Provenance: each value below was estimated by a machine-learned model emulating the named method, and none was calculated or measured. Some random noise has been added.

We consider an adsorbed O atom and the Ba_Te substitutional defect on neighbouring sites in monolayer MoTe2, for which the surrogate HSE06 pair binding strength (energy by which the neutral pair lies below its separate neutral constituents) is 2.84 eV.
Checked the surrogate r2SCAN interfacial segregation energy (energy at the preferred interface site, taking the semiconductor interior as zero) for an interface between NbPt2 (relaxed from COD 1523673) and SiGe(110) containing B on the Si sublattice (remark: an idealized interface) and got -0.5 eV.
The surrogate r2SCAN result for the bulk-to-interface segregation energy of an interface between Ni3B and Si(110) containing an extra Mo atom between lattice sites (remark: an idealized interface) is -3.0 eV.
Checked the surrogate r2SCAN+rVV10 relaxed work of separation (impurity left on the energetically preferred surface) for an interface holding S at a coverage of 0.38 ML between Ag(001) and SrMoO3(110) (cubic perovskite structure) (remark: this method has passed no lab check, and failed one on pairs that react) and got 1.14 J/m2.
This section concerns an overlayer of Ca(111) on N-ended Ta2N(11-21) (ε-Fe2N structure) with 1.62 ML of H at the buried interface (remark: this method has passed no lab check, and failed one on pairs that react), whose relaxed adhesion energy (work per area to split the interface, minimized over which surface keeps the impurity) in surrogate r2SCAN+rVV10 is 1.2 J/m².
Applied to an extra Mn atom between lattice sites where Cr3Ge (A15) meets SiGe(001) (remark: an idealized interface), surrogate r2SCAN gives the bulk-to-interface segregation energy as about -2.9 eV.
In the case of SiGe, ordered as zinc blende (the real alloy is random) containing the Br_Ge substitutional defect and C on the Ge sublattice as nearest neighbours, the neutral-state binding energy from surrogate HSE06 is 0.8 eV.
For the Sn(100)/ZrSiO4(101) (zircon structure) interface after the addition of 9.1e14 B atoms per square centimetre (remark: not checked against measurements), the work of adhesion (energy per area to part the interface into relaxed surfaces, leaving the impurity where the energy is lower) expected from surrogate r2SCAN is about 0.5 J/m².
For reference, the surrogate HSE06 pairing energy (isolated neutral defects minus neutral pair, positive if bound) for the 1NN complex of a single Si atom replacing F with a single Sn atom replacing Ca in CaF2 (Fm-3m) is about 4.9 eV.
In this work, the defect binding energy (pair and separate parts all uncharged, positive means bound) for a complex of Cd substituting for Zn and an empty Se lattice site at nearest-neighbour separation in zinc-blende ZnSe at the surrogate HSE06 level is about 1.3 eV.
Checked the surrogate r2SCAN relaxed separation energy per unit area for an overlayer of W(110) on rock salt-type HfC(001) with N impurities at 3.5e14 cm⁻² at the buried interface (remark: not checked against measurements) and got 2.8 J/m2.
